# Machine-learning estimates for known or invented materials

K3Y6Os8O19 in Pm, (010) surface by ML-r2SCAN meta-GGA → work function 2.33 eV
Co9 Hf1 Ru2 Si6 in C2, (001) slab by ML-r2SCAN meta-GGA → adsorption energy of H by r2SCAN -0.78 eV
C<sub>9</sub>H<sub>14</sub>F<sub>6</sub>As<sub>3</sub>P in P-1 by ML-r2SCAN+rVV10 → mean electron mass 3.2 electron masses
Ba1 Ir2 Sm5 in I4/mcm by ML-r2SCAN, quasi-harmonic to first order → mean linear thermal expansion at 300 K by r2SCAN 14.0 10⁻⁶/K
Ba1 Mn2 O6 in Cmcm by ML-r2SCAN+U → shear modulus 37.1 GPa
NiTe<sub>2</sub>/1L-HfSe<sub>2</sub> by ML-r2SCAN+rVV10 with HSE06 band edges (remark: this method failed a lab check) → electron barrier 0.25 eV
ordered YTe<sub>0.5</sub>S<sub>0.5</sub> in R3m, (02-21) slab by ML-r2SCAN+rVV10 → surface energy 1.08 J/m²
AuY on an a-SiO<sub>2</sub> substrate by ML-r2SCAN meta-GGA (remark: a learned potential made the glass; this method failed a lab check) → effective work function 3.32 eV
Bi3AsSe3 in P21/m by ML-HSE06 hybrid DFT → estimated band gap 0.52 eV
F40 Ga8 Ni1 Sn7 in P1, Ca<sub>Ni</sub> by ML-r2SCAN with HSE06 band edges (remark: further charges may be stable) → transition level above valence band (+1/0) 1.08 eV
GeAsSb glass (atomic ratio Ge:As:Sb = 28:45:27) by ML-r2SCAN+rVV10 (remark: a learned potential made the glass) → formation energy 0.11 eV/atom
Ga<sub>0.6875</sub>In<sub>0.3125</sub>As/In<sub>0.1875</sub>Ga<sub>0.8125</sub>As<sub>0.6875</sub>Sb<sub>0.3125</sub> interface, strained to GaAs (001) by ML-HSE06 + spin-orbit coupling (remark: this method failed a lab check) → hole barrier from the first layer into the second -0.42 eV
Pd4AgP in C2/c, (100) surface by ML-r2SCAN meta-GGA → work function 4.68 eV
ScAg4 on Ga2AsSb(001) by ML-r2SCAN meta-GGA → interface energy 0.24 J/m²
PbTiO<sub>3</sub>/PbTi<sub>0.5</sub>Hf<sub>0.5</sub>O<sub>3</sub> interface, strained to SrTiO<sub>3</sub> (001) by an ML model of a dielectric-dependent hybrid + spin-orbit coupling (remark: this method failed a lab check) → hole barrier from the first layer into the second 0.11 eV
As7 C1 I8 Ta7 Ti1 in Pm by ML-DFT (PBEsol) → bulk modulus 28.2 GPa